* In0.1875Ga0.8125As0.75P0.25/AlAs0.25P0.75 on GaAs(001): ML-HSE06 + spin-orbit coupling (remark: this method failed a lab check) hole barrier from the first layer into the second layer 0.7 eV
* InAlN (In fraction 0.0625)/InGaN (In fraction 0.25) heterojunction (substrate: AlN(0001)): ML-HSE06 + spin-orbit coupling (remark: this method failed a lab check) hole barrier from the first layer into the second layer -1.0 eV
* InP/MgS0.3125Se0.4375Te0.25 on InP(110): ML-HSE06 + spin-orbit coupling (remark: this method failed a lab check) hole barrier from the first layer into the second layer 0.8 eV
* Zn0.5625Mg0.4375Se/GaAs0.9375Sb0.0625 on InP(110): ML-HSE06 + spin-orbit coupling (remark: this method failed a lab check) hole barrier from the first layer into the second layer -1.5 eV
* InAsSb (Sb fraction 0.125)/In0.125Al0.875As0.5Sb0.5 heterojunction (substrate: In0.5Al0.5Sb(001)): ML-HSE06 + spin-orbit coupling (remark: this method failed a lab check) hole barrier from the first layer into the second layer 0.0 eV
* Al0.3125Ga0.6875As0.75P0.25/AlP0.5As0.5 on Al0.0625Ga0.9375As(001): ML-HSE06 + spin-orbit coupling (remark: this method failed a lab check) hole barrier from the first layer into the second layer 0.5 eV
* In0.25Al0.625Ga0.125As0.625P0.375/In0.5625Al0.4375P on InP(001): ML-HSE06 + spin-orbit coupling (remark: this method failed a lab check) hole barrier from the first layer into the second layer 0.2 eV
* GaAsSb (Sb fraction 0.875)/Al0.75Ga0.25As0.375Sb0.625 heterojunction (substrate: InP(001)): ML-HSE06 + spin-orbit coupling (remark: this method failed a lab check) hole barrier from the first layer into the second layer 0.6 eV
* GaAsSb (Sb fraction 0.75)/MgSeTe (Te fraction 0.25) heterojunction (substrate: InP(001)): ML-HSE06 + spin-orbit coupling (remark: this method failed a lab check) hole barrier from the first layer into the second layer 1.8 eV
* SiGe (Ge fraction 0.15625)/SiGe (Ge fraction 0.03125) heterojunction (substrate: Si(110)): ML-HSE06 + spin-orbit coupling (remark: this method failed a lab check) hole barrier from the first layer into the second layer 0.1 eV
* ZnCdTe (Zn fraction 0.625)/In0.25Al0.375Ga0.375As0.25Sb0.75 heterojunction (substrate: ZnTe(001)): ML-HSE06 + spin-orbit coupling (remark: this method failed a lab check) hole barrier from the first layer into the second layer -0.4 eV
* ZnS0.9375Te0.0625/AlAs0.25P0.75 on AlAs0.25P0.75(110): ML-HSE06 + spin-orbit coupling (remark: this method failed a lab check) hole barrier from the first layer into the second layer -0.4 eV
* In0.6875Al0.3125As0.5625Sb0.4375/Al0.75Ga0.25Sb on InAs(001): ML-HSE06 + spin-orbit coupling (remark: this method failed a lab check) hole barrier from the first layer into the second layer -0.1 eV
* AlSb/In0.4375Al0.5625As0.75Sb0.25 on InAs(001): ML-HSE06 + spin-orbit coupling (remark: this method failed a lab check) hole barrier from the first layer into the second layer 0.2 eV
* SiGe (Ge fraction 0.09375)/SiGe (Ge fraction 0.84375) heterojunction (substrate: Ge(001)): ML-HSE06 + spin-orbit coupling (remark: this method failed a lab check) hole barrier from the first layer into the second layer -0.4 eV
* InAlSb (In fraction 0.625)/In0.875Al0.125P0.6875Sb0.3125 heterojunction (substrate: Al0.625Ga0.375Sb(001)): ML-HSE06 + spin-orbit coupling (remark: this method failed a lab check) hole barrier from the first layer into the second layer 0.5 eV
* In0.25Ga0.75As0.25Sb0.75/AlSb heterojunction (substrate: GaSb(110)): ML-HSE06 + spin-orbit coupling (remark: this method failed a lab check) hole barrier from the first layer into the second layer 0.3 eV
* In0.9375Al0.0625As/AlP0.25Sb0.75 on InAs(110): ML-HSE06 + spin-orbit coupling (remark: this method failed a lab check) hole barrier from the first layer into the second layer -0.2 eV
* AlGaAs (Al fraction 0.8125)/GaAsP (P fraction 0.0625) heterojunction (substrate: GaAs(001)): ML-HSE06 + spin-orbit coupling (remark: this method failed a lab check) hole barrier from the first layer into the second layer -0.5 eV
* In0.125Al0.375Ga0.5P/In0.125Al0.0625Ga0.8125As heterojunction (substrate: GaAs0.5P0.5(001)): ML-HSE06 + spin-orbit coupling (remark: this method failed a lab check) hole barrier from the first layer into the second layer -0.8 eV
* CdSe/HgMgS (Hg fraction 0.25) heterojunction (substrate: Zn0.125Cd0.875Se(001)): ML-HSE06 + spin-orbit coupling (remark: this method failed a lab check) hole barrier from the first layer into the second layer 0.6 eV
* In0.25Ga0.75As0.75Sb0.25/In0.875Ga0.125As0.3125P0.6875 heterojunction (substrate: In0.75Ga0.25P(001)): ML-HSE06 + spin-orbit coupling (remark: this method failed a lab check) hole barrier from the first layer into the second layer 0.5 eV
* Al0.5Ga0.5As0.9375P0.0625/GaAs heterojunction (substrate: Al0.3125Ga0.6875As(001)): ML-HSE06 + spin-orbit coupling (remark: this method failed a lab check) hole barrier from the first layer into the second layer -0.3 eV
* InGaP (In fraction 0.5)/ZnSe heterojunction (substrate: InP(001)): ML-HSE06 + spin-orbit coupling (remark: this method failed a lab check) hole barrier from the first layer into the second layer 0.4 eV